Machine-learning estimates, not calculations

[estimated HSE06] monoclinic zirconium(IV) oxide, nickel atom occupying a zirconium lattice site neighboring a carbon atom occupying an oxygen lattice site (remark: shallow levels aren't counted): (+2/+1) CTL above the VBM = 3.31 eV